## La3YMn4Nb3Si10 (P4mm, tetragonal)
ML-r2SCAN meta-GGA results
predicted bandgap energy: 0.00 eV

## Ca4Y6PdPt7 (Cmc2_1, orthorhombic), (010) surface
ML-r2SCAN meta-GGA results
specific surface energy: 0.85 J/m^2

## C16H16N2S2 (P-1, triclinic), (100) surface
an ML model of the study of adsorption in HSE06 (starting from r2SCAN+rVV10's structures) results
HSE06-calculated hydrogen adsorption energy ΔE_H: 0.65 eV

## Sb (I41/amd), dilute Te solute
ML-r2SCAN meta-GGA results
heat of solution with respect to the pure elemental solute: -0.10 eV

## orthorhombic AlInN2(100) [wurtzite (11-20)]/trigonal praseodymium oxyselenide (01-11) heterointerface
ML-r2SCAN+rVV10 with HSE06 band edges results
remark: 4f levels left out
Ev(AlInN2) - Ev(Pr2O2Se): -0.27 eV

## Pd2As/silicon(100)
ML-r2SCAN with HSE06 band edges results
remark: this method failed a lab check
n-type Schottky barrier height: 0.61 eV

## MgSn18S41 (P1, triclinic)
ML-r2SCAN+rVV10 results
effective hole mass: 3.4 mₑ

## RhNi on amorphous Al2O3
ML-r2SCAN meta-GGA results
remark: a learned potential made the glass
work of separation W_sep without relaxation: 1.51 J/m^2

## MgMnP2O7 (P2_1/c, monoclinic)
ML-r2SCAN+U results
effective hole mass: 21.9 mₑ

## VRh/6H-SiC(000-1)
ML-r2SCAN meta-GGA results
interface energy: 0.68 J/m^2

## Rh3Pt3Si2Bi4 (C2/m)
ML-r2SCAN+rVV10 results
compression modulus: 131 GPa

## Ba2Ca2Y3B3SO12 (P-1, triclinic), T = 300 K
ML-r2SCAN meta-GGA results
kL (no isotope scattering): 1.88 W/(m·K)

## CaZrO3 (Pnma, orthorhombic), zirconium-site titanium (Ti(Zr)), in the growth environment that most promotes this defect
ML-r2SCAN with HSE06 band edges results
remark: further charges may be stable
midgap formation energy: 0.44 eV

## Zn2MnO3 (Cm, monoclinic)
ML-r2SCAN+U and HSE06 results
static dielectric constant: 8.8

## Rb7W7O30 (P-1, triclinic)
ML-r2SCAN+U results
predicted bandgap energy: 1.35 eV

## Zr2Pd2ZnAl (Ibam, orthorhombic)
ML-r2SCAN meta-GGA results
shear modulus μ: 31.7 GPa